Machine-learning estimates, not calculations

Calculations on a Mg dopant on a Ce site complexed with a F dopant on an O site in ceria (CeO2) [Fm-3m, No. 225] with surrogate HSE yield a binding energy (positive if they attract) (F_O(+1) + Mg_Ce(-2) → F_O–Mg_Ce(-1)) of 0.64 eV.
Calculations on interstitial Cu next to interstitial Ni in wurtzite GaN [P63mc] with estimated HSE yield a binding energy (positive if they attract) (Fermi level at the valence band's top) of -1.34 eV.
With ML-estimated HSE, we obtain for a P dopant on an O site complexed with a Na dopant on a Ga site in InGaZnO4 [P2/m, No. 10] (alloy in an ordered configuration) a binding energy (positive if they attract) (Na_Ga(-2) + P_O(+3) → Na_Ga–P_O(+1)) of 3.25 eV.
Calculations on Ca on Ge's site next to In on Ge's site in diamond-cubic Ge [Fd-3m] with ML-estimated HSE yield a binding energy (positive if they attract) (between neutral defects) of 0.84 eV.
Calculations on Sc on Zr's site next to interstitial Be in monoclinic ZrO2 [P21/c] with estimated HSE yield a binding energy (positive if they attract) (Fermi level at mid-gap) of 0.77 eV.
Calculations on Ta on Al's site next to interstitial Co in wurtzite AlN [P63mc] with estimated HSE yield a binding energy (positive if they attract) (Ta_Al(+1) + Co_i(+1) → Ta_Al–Co_i(+2)) of -0.13 eV.
Calculations on Se on N's site next to interstitial H in BN [F-43m] with estimated HSE yield a binding energy (positive if they attract) (Se_N(+1) + H_i(-1) → Se_N–H_i(0)) of 1.47 eV.
With ML-estimated HSE, we obtain for an I dopant on an O site complexed with an I dopant on an O site in cubic Y2O3 [Ia-3, No. 206] a binding energy (positive if they attract) (I_O(+1) + I_O(+2) → I_O–I_O(+3)) of 0.07 eV.